Neither calculated nor measured, every value below is a machine-learned model's estimate of what the named method would find. Some random noise has been added.

For a system consisting of HfO2(101) (tetragonal zirconia structure) coated with Pt(111), with 11.1 H atoms per square nanometre at the boundary (remark: this method failed a lab check: a work of adhesion's change between two substrates), the ML-estimated r2SCAN+rVV10 relaxed separation work (lower of the values for leaving the impurity on the film or on the substrate) is 0.5 J/m².
For a substitutional In atom at the plane of contact between Hf and Ge(110) (remark: an idealized interface), the bulk-to-interface transfer energy (dopant energy at the best interface site minus that in the semiconductor) expected from ML-estimated r2SCAN is -1.2 eV.
Checked the ML-estimated r2SCAN interfacial segregation energy (energy at the preferred interface site, taking the semiconductor interior as zero) for substitutional B at the plane of contact between RhSi and Si(110) (remark: an idealized interface) and got -0.3 eV.
The short answer is that the ML-estimated r2SCAN+rVV10 work of adhesion (energy per area to part the interface into relaxed surfaces, leaving the impurity where the energy is lower) for Ta(110) in contact with wurtzite-type GaN(10-10) across an interface containing O at a dose of 6.8e14 cm^-2 (remark: this method failed its lab check) is about 1.8 J/m2.
